crystal & space group & case & method & electron work function [eV] \\
\hline
NiCrSrP2 & No. 119 & (100) face & ML-r²SCAN & 3.84 \\
CaCoGe & P4/nmm & (001) surface & ML-r²SCAN & 2.28 \\
BiSnTi4Zr2 & No. 38 & (010) face & ML-r2SCAN+rVV10 & 3.84 \\
Pd12Ni8Cu3Co & No. 164 & (10-11) face & ML-r²SCAN & 4.62 \\
Ce2TlSe6 & No. 71 & (001) face & ML-r2SCAN+rVV10 & 4.67 \\
La3CBi & No. 62 & (112) face & ML-r2SCAN+rVV10 & 2.67 \\
Ni4FeGe & No. 67 & (001) face & ML-r²SCAN & 4.69 \\
NdPtSb2 & No. 129 & (111) face & ML-r²SCAN & 4.16 \\
Re5Ir3 & Pbam & (010) surface & ML-r²SCAN & 4.88 \\
Zr2Eu4N & No. 141 & (101) face & ML-r²SCAN & 2.58 \\
Zn2LaCa3 & No. 121 & (101) face & ML-r²SCAN & 2.79 \\
CoMg6Ge2 & No. 71 & (001) face & ML-r2SCAN+rVV10 & 3.74 \\